crystal, functional, free energy of segregation to grain boundaries [eV]
Cd dissolved in Co (hcp) at 500 K, ML-r²SCAN, -0.6
Hg in Al at 400 K, ML-r²SCAN, -0.5